Estimates, from a fitted model

# ML-estimated linear thermal expansion coefficient [ppm/°C]; ML-estimated hardness [GPa]; ML-estimated highest phonon frequency [cm⁻¹]
Eu₂S₃ | 13.8, 2.93, 283
YBa₄B₃O₁₀ | 11.5, 5.2, 1299
Zn₂Ge (P4/nmm, #129) | 18.2, 3.50, 186
CoNbMg₂O₆ | 9.1, 12.1, 787
YIn4 | 19.5, 1.13, 156
Ti2.4Zr0.6InGeN | 9.8, 6.0, 522
RbGd(MoO4)2 | 15.4, 3.45, 934
Nb₁₃Sm (Fm3̄c, #226) | 7.9, 2.74, 240
Ti₂AlC₀.₄₅N₀.₅₅ | 8.2, 4.75, 647
La₁.₁₆Y₀.₈₄Zr₂O₇ | 9.8, 11.2, 778
Zn0.9Nb0.1 | 18.4, 4.73, 256
Ni₆SrBAs₃O₁₆ | 10.2, 7.4, 1041
Fe₀.₉₉₃₄Ti₀.₀₀₁₈Mn₀.₀₀₂₈S₀.₉₉₂Te₀.₀₁ | 17.1, 2.48, 365
CuW6O13 | 6.3, 13.1, 827
LiZn₁.₉Mg₀.₁InSe₄ | 9.0, 1.83, 346
HgBa₂I₅ | 28.4, 0.61, 140
CsF11Ta2 | 26.8, 1.79, 751
TiKNO₅ | 19.2, 2.16, 1405
Mg0.4Zn0.6O | 5.1, 5.8, 608
PdTl₄ | 24.0, 0.89, 128
Ba2LaTaO6 | 7.1, 5.9, 779
Ba₀.₄₂Sr₀.₅₈MnO₃ | 10.6, 7.3, 652
Si₃Al₄Se₁₂ | 11.8, 2.57, 531
Ca₀.₉₇Sr₀.₀₃SeO₄ | 14.0, 2.78, 882